Surrogate-model predictions

crystal, case, theory, remark, result
θ-Al2O3, nearest-neighbour pair of one F atom in place of a host O atom and one Cd atom in place of a host Al atom, ML-predicted HSE06, shallow levels aren't counted, 0/-2 charge-state transition energy above the VBM 6.19 eV
monoclinic HfO2, complex of phosphorus on the hafnium site and titanium at a hafnium site, ML-predicted HSE06, shallow levels aren't counted, transition level above valence band (+2/+1) 0.41 eV